# Properties predicted by machine learning for real and hypothetical materials (not calculations)

| Formula | Space group | Case | Theory | Remark | Result |
|---|---|---|---|---|---|
| HgNi2CaBa2O6 | P4/mmm | (101) facet | ML-r2SCAN | - | ionization potential (IP) 3.47 eV |
| SnPS3 bilayer | - | - | ML-r2SCAN+rVV10 | this method failed a lab check | work of adhesion 0.241 J/m2 |
| M-GdNbO4(22-1) with a rhombohedral TlSbTe2(0001) overlayer | - | - | ML-r2SCAN+rVV10 | this method failed a lab check | interfacial work of separation 0.36 J/m2 |
| amorphous Ga11Ge25S64 | - | - | ML-r2SCAN+D3 | a learned potential made the glass | estimated electronic gap not counting tail states 2.20 eV |
| elemental silver | P6_3/mmc | dilute Mn solute | ML-r2SCAN | - | enthalpy of solution from the pure element 0.23 eV |
| VCoZn2O6 | Fm-3m | (111) facet | ML-r2SCAN+U | - | specific surface energy 1.12 J/m2 |
| amorphous La0.39Zr0.33Ta0.14Sr0.14O1.735 | - | - | ML-r2SCAN with HSE06's shift | a learned potential made the glass; this method failed a lab check | estimated Tauc gap 5.15 eV |
| YNb4C5 | I4/m | - | ML-r2SCAN | - | bulk modulus B0 267 GPa |
| RbLaSe4 | P4/nbm | - | ML-HSE06 | - | estimated band gap 1.54 eV |
| amorphous HfAlMgOxNy (Hf:Al:Mg = 82:10:8, O:N = 70:30) | - | - | ML-r2SCAN with HSE06's shift | a learned potential made the glass; this method failed a lab check | estimated Tauc gap 3.74 eV |
| Zr3Si2Sn2O15 | Pmmn | - | ML-r2SCAN | - | CBM effective mass 3.5 mₑ |
| Rb2MgNpSe4 | P2/m | - | ML-HSE06 | - | estimated band gap 1.97 eV |
| Pd4Zn2La3 | C2/m | - | ML-r2SCAN | - | E_f -0.78 eV/atom |
| amorphous As41S59 | - | - | ML-r2SCAN+D3 | a learned potential made the glass | estimated electronic gap not counting tail states 2.09 eV |
| amorphous Ge6Sb24Te70 | - | - | ML-r2SCAN+rVV10 | a learned potential made the glass | E_form 0.04 eV/atom |
| ZnBa2O3 | Pnma | oxygen interstitial | ML-r2SCAN with HSE06 band edges | further charges may be stable | ε(+/0) − Ev 0.51 eV |
| amorphous Zr0.52Bi0.27Te0.21O1.865 | - | - | ML-r2SCAN+rVV10 | a learned potential made the glass | density 6.17 g/cm^3 |
| β-Al0.25In0.25Ga1.5O3–β-AlGa0.75In0.25O3 heterointerface, coherently strained to (001)-oriented β-Al0.25In0.25Ga1.5O3 | - | - | an ML model of a dielectric-dependent hybrid + spin-orbit coupling | this method failed a lab check | valence band offset (β-Al0.25In0.25Ga1.5O3 relative to β-AlIn0.25Ga0.75O3) 0.15 eV |
| amorphous SiCaNbOxNy (Si:Ca:Nb = 48:27:25, O:N = 82:18) | - | - | ML-r2SCAN+rVV10 | a learned potential made the glass | Young's modulus E 85 GPa |
| RuO2(110)/1L phosphorene contact | - | - | ML-r2SCAN+rVV10 | - | work per unit area to rigidly separate the interface 2.14 J/m2 |
| amorphous Sb25Te33Se42 | - | - | an ML model of a learned potential | - | density 5.44 g/cm^3 |
| PbCa3Cl8 | I4/mmm | (112) facet | ML-r2SCAN | - | ionization potential (IP) 7.39 eV |
| LiLa2VO6 | C2 | (11-1) surface | ML-r2SCAN+rVV10 | - | ionization potential (IP) 5.86 eV |
| C7H7CaNO6 | C2/c | - | ML-r2SCAN+rVV10 | without LO-TO splitting | highest optical phonon frequency at Γ 3494 cm-1 |